# Neural-network predictions for known or invented materials (not calculations)

## CdYF5 (space group C2/c), In on Cd's site
ML-HSE06 hybrid DFT results
remark: further charges may be stable
transition level above valence band (+1/0): 6.00 eV

## LaAl$_{3}$Te$_{6}$ (lanthanum aluminum telluride) (space group P4/ncc), interstitial H ($\mathrm{H_{i}}$)
ML-r²SCAN+rVV10 with HSE06 band edges results
remark: further charges may be stable
transition level above valence band (+1/0): 0.90 eV

## ThNBr (space group P4/nmm), Pt on N's site
ML-HSE06 hybrid DFT results
remark: further charges may be stable
transition level above valence band (+1/0): 1.86 eV

## GeSiO$_{4}$ (space group I4$_{1}$md), I-for-Si substitution (ISi)
ML-r²SCAN with HSE06 band edges results
remark: further charges may be stable
transition level above valence band (+1/0): 3.23 eV

## BaSi(PO4)2 (space group C2/m), Nb on Si's site
ML-r²SCAN with HSE06 band edges results
remark: further charges may be stable
transition level above valence band (+1/0): 3.55 eV

## Ba$_{2}$Pt$_{3}$Se$_{5}$ (barium platinum selenide) (space group P4$_{2}$/m), Se self-interstitial ($\mathrm{Se_{i}}$)
ML-HSE06 hybrid DFT results
remark: further charges may be stable
transition level above valence band (+1/0): 0.29 eV

## Li$_{2}$MgBr$_{4}$ (lithium magnesium bromide) (space group Cmmm), Al-for-Mg substitution (AlMg)
ML-HSE06 hybrid DFT results
remark: further charges may be stable
transition level above valence band (+1/0): 4.35 eV

## ScTaO$_{4}$ (scandium tantalum oxide) (space group Pnc2), Zr-for-Sc substitution (ZrSc)
ML-HSE06 hybrid DFT results
remark: further charges may be stable
transition level above valence band (+1/0): 4.87 eV

## NH$_{4}$PO$_{2}$N$_{2}$H$_{4}$ (space group P2$_{1}$/c), H-on-P antisite defect (HP)
ML-DD-RSH-CAM results
remark: further charges may be stable
transition level above valence band (+1/0): 3.16 eV

## CsScSe$_{2}$ (cesium scandium selenide) (space group Pbca), Se vacancy (VSe)
ML-HSE06 hybrid DFT results
remark: further charges may be stable
transition level above valence band (+1/0): 2.31 eV

## LiRaB3S6 (space group Cc), B on Ra's site
ML-r²SCAN with HSE06 band edges results
remark: further charges may be stable
transition level above valence band (+1/0): 1.57 eV

## OsO2 (space group Fm-3m), Ta on Os's site
ML-HSE06 hybrid DFT results
remark: further charges may be stable
transition level above valence band (+1/0): 1.58 eV

## Ba$_{2}$LuTaO$_{6}$ (barium lutetium tantalum oxide) (space group P2$_{1}$/c), O vacancy (VO)
ML-HSE06 hybrid DFT results
remark: further charges may be stable
transition level above valence band (+1/0): 4.29 eV

## ErCuS$_{2}$ (erbium copper sulfide) (space group Pnma), Zr-for-Er substitution (ZrEr)
ML-r²SCAN with HSE06 band edges results
remark: further charges may be stable; 4f levels left out
transition level above valence band (+1/0): 1.84 eV

## GaAlP2 (space group I-42d), P on Ga's site
ML-DD-RSH-CAM results
remark: further charges may be stable
transition level above valence band (+1/0): 1.52 eV

## BiMoO$_{4}$F (space group P2$_{1}$/c), Te-for-Bi substitution (TeBi)
ML-HSE06 hybrid DFT results
remark: further charges may be stable
transition level above valence band (+1/0): 3.11 eV

## KLi4NbO5 (space group P-1), F on O's site
ML-r²SCAN with HSE06 band edges results
remark: further charges may be stable
transition level above valence band (+1/0): 4.32 eV

## Cr2InGaS4 (space group R32), Sn on In's site
ML-r²SCAN+rVV10 with HSE06 band edges results
remark: further charges may be stable
transition level above valence band (+1/0): 0.86 eV

## Mn4GeTeSe (space group P-1), interstitial Se
ML-r²SCAN with HSE06 band edges results
remark: further charges may be stable
transition level above valence band (+1/0): 0.28 eV

## WO(V$_{2}$O$_{7}$) (space group C2/m), interstitial Li ($\mathrm{Li_{i}}$)
ML-DD-RSH-CAM results
remark: further charges may be stable
transition level above valence band (+1/0): 2.94 eV

## Zn$_{15}$BeO$_{16}$ (zinc beryllium oxide) (space group Cm), C-for-O substitution (CO)
ML-DD-RSH-CAM results
remark: further charges may be stable
transition level above valence band (+1/0): 2.46 eV

## RuPSe (space group P2$_{1}$/c), Br-for-Se substitution (BrSe)
ML-r²SCAN with HSE06 band edges results
remark: further charges may be stable
transition level above valence band (+1/0): 0.43 eV

## Br$_{3}$ScO$_{6}$ (space group P$\bar{1}$), Cu-for-Sc substitution (CuSc)
ML-HSE06 hybrid DFT results
remark: further charges may be stable
transition level above valence band (+1/0): 0.12 eV

## SrCa4P8 (space group C2/m), O on P's site
ML-HSE06 hybrid DFT results
remark: further charges may be stable
transition level above valence band (+1/0): 1.36 eV

## Hf$_{3}$Ni$_{4}$As$_{4}$ (hafnium nickel arsenide) (space group I$\bar{4}$2m), Hf self-interstitial ($\mathrm{Hf_{i}}$)
ML-r²SCAN+rVV10 with HSE06 band edges results
remark: further charges may be stable
transition level above valence band (+1/0): 0.91 eV

## CuSbSe$_{2}$ (space group Pnma), F-for-Se substitution (FSe)
ML-r²SCAN+rVV10 with HSE06 band edges results
remark: further charges may be stable
transition level above valence band (+1/0): 0.94 eV

## Si3TiO8 (space group P-1), O vacancy
ML-DD-RSH-CAM results
remark: further charges may be stable
transition level above valence band (+1/0): 5.58 eV

## CdZn$_{3}$Se$_{4}$ (cadmium zinc selenide) (space group I$\bar{4}$2m), Pd-for-Cd substitution (PdCd)
ML-r²SCAN with HSE06 band edges results
remark: further charges may be stable
transition level above valence band (+1/0): 0.32 eV

## ThZrO$_{4}$ (thorium zirconium oxide) (space group P2$_{1}$), Th vacancy (VTh)
ML-r²SCAN with HSE06 band edges results
remark: further charges may be stable
transition level above valence band (+1/0): 1.15 eV

## Ni$_{5}$Ta$_{4}$O$_{15}$ (nickel tantalum oxide) (space group P$\bar{3}$m1), O vacancy (VO)
ML-HSE06 hybrid DFT results
remark: further charges may be stable
transition level above valence band (+1/0): 3.17 eV

## Au$_{3}$NbTe$_{4}$ (gold niobium telluride) (space group P$\bar{4}$3m), F-for-Te substitution (FTe)
ML-r²SCAN+rVV10 with HSE06 band edges results
remark: further charges may be stable
transition level above valence band (+1/0): 0.87 eV

## Mg2PtSnO6 (space group P21/c), Sb on Sn's site
ML-r²SCAN with HSE06 band edges results
remark: further charges may be stable
transition level above valence band (+1/0): 2.47 eV